formula, space group, functional, intensity reflection coefficient at 550 nm [%]
LaZn₆In₂, No. 123, ML-DFT (r2SCAN), 68.5
W₃ZrAl₄, No. 166, ML-DFT (r2SCAN), 52.4
Lu₂AlFe₈W₄Au₃, No. 71, ML-DFT (r2SCAN), 54.1
InGe₅, No. 65, ML-DFT (r2SCAN), 65.4
YbPdSn₂, No. 63, ML-DFT (r2SCAN), 51.8
Hf₃V₃NiAg₃Bi₃, No. 127, ML-DFT (r2SCAN), 50.8
TiTaInC, No. 71, ML-DFT (r2SCAN), 49.1
Ti₃Ga₄CoNi₄GeSb₃, No. 11, ML-DFT (r2SCAN), 50.9
Hf₂W₂V, No. 65, ML-DFT (r2SCAN), 53.4
LaSr₅Au₆, No. 65, ML-DFT (r2SCAN), 47.3
ThAu₂InAl, No. 129, ML-DFT (r2SCAN), 54.9
La₂CuSi₃, No. 69, ML-DFT (r2SCAN), 46.4
V5Ge3, P63/mcm, ML-DFT (r2SCAN), 52.1
ThAlGeF, No. 129, ML-DFT (r2SCAN), 48.8
Zr2Cu2Sn, P4/mbm, ML-DFT (r2SCAN), 51.5
LaPd₄In₆, No. 187, ML-DFT (r2SCAN), 62.0
Y2Mg4Al5Cu4Bi8, Im-3, ML-DFT (r2SCAN), 57.1
ZrMnZnIr3Pt2, P1, ML-DFT (r2SCAN), 56.4
Sr₃Ni₆As₄P₂, No. 71, ML-DFT (r2SCAN), 45.2
GaNiAs2Ir2, R-3m, ML-DFT (r2SCAN), 52.5
KCo₂Sb₂, No. 139, ML-DFT (r2SCAN), 40.5
Zn₃Ag₆Rh, No. 166, ML-DFT (r2SCAN), 68.2
Ca₂AsPo, No. 166, ML-r2SCAN+rVV10, 23.9
Nb₂Zn₃Co₅C₃, No. 47, ML-DFT (r2SCAN), 51.8